Machine-learning estimates, not calculations

We ran ML-estimated r2SCAN+rVV10 on tetragonal iron palladium (001) on a cubic silver (100) substrate and found that its work of separation W_sep is 2.97 J m-2.
When indium (101) on an yttrium orthovanadate (100) substrate is calculated with ML-estimated r2SCAN+rVV10 (remark: this method failed a lab check: a work of adhesion's change between two substrates), the work of separation W_sep is 0.48 J m-2.
We ran ML-estimated r2SCAN+rVV10 on Nb(110) on BaWO4(101) (scheelite structure) (remark: this method failed a lab check: a work of adhesion's change between two substrates) and found that its work of separation W_sep is 0.81 J m-2.
When cubic HfRu (110) on a hexagonal palladium silicide (0001) substrate is calculated with ML-estimated r2SCAN+rVV10, the work of separation W_sep is 3.76 J m-2.
We ran ML-estimated r2SCAN+rVV10 on hexagonal Pm (0001) on a tetragonal Cs2HgO2 (001) substrate (remark: this method failed a lab check: work of separation) and found that its work of separation W_sep is 1.24 J m-2.
When cubic ScPt3 (111) on a titanium dioxide (100) [P4_2/mnm] substrate is calculated with ML-estimated r2SCAN+rVV10 (remark: this method failed a lab check: work of separation), the work of separation W_sep is 1.08 J m-2.
When AgMg(110) on NiSi2(111) (fluorite structure) is calculated with ML-estimated r2SCAN+rVV10 (remark: this method has passed no lab check, and failed one on pairs that react), the work of separation W_sep is 2.08 J m-2.
We ran ML-estimated r2SCAN+rVV10 on Fm-3m MgS(100) on P42/nmc ZrO2(001) and found that its work of separation W_sep is 1.64 J m-2.